Estimated by a model fitted to DFT

## cubic GaAs, O substituting for As next to a F_i interstitial
ML-estimated HSE06 results
binding energy when E_F lies at mid-gap: 1.33 eV

## bulk hexagonal BN, Au interstitial with charge 0
estimated HSE06 results
hopping barrier for long-range diffusion: 0.27 eV

## baddeleyite (ZrO2), first-neighbour pair formed by an extra N atom between lattice sites and a single Mo atom replacing Zr
estimated HSE06 results
remark: shallow levels aren't counted
ε(-1/-2) above the valence band maximum: 3.98 eV

## θ-Al2O3, P on O's site next to interstitial Fe
ML-predicted HSE06 results
fixed-charge binding energy (q = -1): 0.51 eV

## 2H-WSe2, 1NN complex of Si occupying one Se site with an interstitial Se atom
ML-predicted HSE06 results
complex binding energy for total charge 0: 0.82 eV

## hexagonal La2O3 (P-3m1), first-neighbour pair formed by Ca on the La sublattice and H at an interstitial site
estimated HSE06 results
remark: shallow levels aren't counted
E(0/-2) − E_VBM: 3.56 eV

## BeO, interstitial N with charge +3, wurtzite
estimated r2SCAN results
migration barrier: 2.17 eV

## diamond-cubic Ge (Fd-3m), interstitial Li atom as a nearest neighbour of a single S atom replacing Ge
ML-estimated HSE06 results
binding energy with the Fermi level at the valence band's top: -0.13 eV